Output of a DFT surrogate (not calculations).

Crystal & Space group & Method & Remark & Highest optical phonon frequency at Γ [cm-1] \\
\hline
C9 Mn6 N11 Rb3 Zn1 & Fm-3m & ML-r2SCAN+U & without LO-TO splitting & 2217 \\
ordered Cd0.5Zn0.5S & P-4m2 & ML-r2SCAN & without LO-TO splitting & 304 \\
FeNi14As & P4/mmm & ML-r2SCAN & without LO-TO splitting & 311 \\
BaRhTeO6 & Pmmm & ML-r2SCAN & without LO-TO splitting & 712 \\